ML-r²SCAN and r²SCAN+rVV10 gives SbAu2GeS4 [I222] a low-frequency dielectric constant of 13.4. ML-r2SCAN meta-GGA gives Al2Os3Fe [P-3m1] an E_f of -0.29 eV atom⁻¹. ML-r2SCAN meta-GGA predicts that CH4N8O4 [Pc] (remark: without LO-TO splitting) has a highest phonon wavenumber at q = 0 (without LO–TO splitting) of 3149 cm⁻¹. ML-r2SCAN meta-GGA predicts that neutral V_N in AlY2N3 [C2/c] (N-rich) has an E_f of 4.07 eV. ML-HSE06 hybrid DFT gives CrCuO3 [C2/m] an estimated Eg of 0.92 eV. ML-r2SCAN meta-GGA predicts that the interchange of one Au atom and one Ga atom in GaAuMg [P-62m] (charge: 0) has an E_f (close antisite pair) of 0.53 eV. ML-r²SCAN with HSE06 band edges gives Zr_V in V2ZrCaO8 [I-4m2] (at the chemical potential limit most favorable to the defect) (remark: further charges may be stable) a formation energy (EF = Eg/2) of 2.83 eV. ML-r2SCAN meta-GGA gives the (01-12) facet of InSr3Ba6 [P321] a specific surface energy of 0.34 J/m^2. ML-r²SCAN with HSE06 band edges gives Zr3Co on Ge(111) (remark: this method failed a lab check) an Ec − EF at the interface of 0.45 eV. ML-r²SCAN+rVV10 gives the (001) surface of LaSc5U3AsS10 [I-4m2] a specific surface energy of 0.84 J/m^2. ML-r2SCAN meta-GGA predicts that cuspidine-type Sr4Si2O7F2 has a modulus of rigidity (G) of 39.9 GPa. ML-DFT (PBEsol) gives the (102) facet of ZnCs2O2 [I4/mmm] an ionization energy of 2.82 eV. ML-r²SCAN+rVV10 gives neutral V_Ag in In3AgSSe4 [P1] (Ag-rich) an E_f of 1.05 eV. ML-HSE06 + SOC predicts that gallium arsenide/In0.4375Al0.3125Ga0.25P on InAs(001) (remark: this method failed a lab check) has an Ev(GaAs) - Ev(In0.4375Al0.3125Ga0.25P) of 0.52 eV. ML-r²SCAN with HSE06 band edges gives P_S in Al2CS [P-4m2] (at the chemical potential limit most favorable to the defect) (remark: further charges may be stable) a formation energy (EF = Eg/2) of 1.49 eV. ML-r2SCAN meta-GGA gives ZrLa2N2S2 [I4/mmm] a CBM effective mass of 0.39 m_e. ML-r²SCAN+rVV10 gives a copper(001) coating on lithium chloride (001) (rock salt type) (remark: this method failed a lab check) a work of separation of 0.41 J/m^2. ML-r2SCAN meta-GGA gives Zr8O3Rb2 [R-3m] an intrinsic resistivity at 300 K of 99 uOhm cm. ML-r²SCAN+rVV10 with HSE06 band edges gives antimony(0001) [R-3m] on a Na3OCl(100) [Pm-3m] substrate (remark: this method failed a lab check) an Ec − EF at the interface of 1.22 eV. ML-HSE06 + SOC gives Hg0.0625Mg0.9375Se/GaAs0.8125P0.1875 on InP(001) (remark: this method failed a lab check) an Ec(GaAs0.8125P0.1875) - Ec(Hg0.0625Mg0.9375Se) of -0.45 eV. ML-r²SCAN+rVV10 predicts that Al2InGa2Sb5 [R3m] (remark: without LO-TO splitting) has a highest phonon wavenumber at q = 0 (without LO–TO splitting) of 332 cm⁻¹. ML-HSE06 hybrid DFT gives the (10-13) surface of LaV7O19 [P-6c2] (from the bulk band edges) an ionization energy of 9.37 eV. ML-r2SCAN meta-GGA gives Y8Ti3Al5Pt2Au [C2/m] an estimated Eg of 0.00 eV. an ML model of a learned potential predicts that Ga13Si11Se30S46 glass (at.%) has a mass density of 2.91 g/cc.